ML-DFT-r2SCAN predicts that Nb and Ti on each other's sites in Ti5Ta5Nb2 (P-1) (charge: 0) has an energy required to interchange two atoms on nearby lattice sites of -0.16 eV.